# Values estimated by a neural network for materials that may not exist (not calculations)

When Ga2 Mg1 Ni1 Pt4 (R-3m) is calculated with ML-r2SCAN, the reflectance at 650 nm is 57.9 %. When Pb3Te4 (Cmmm) is calculated with ML-r2SCAN+rVV10, the reflectance at 650 nm is 54.9 %.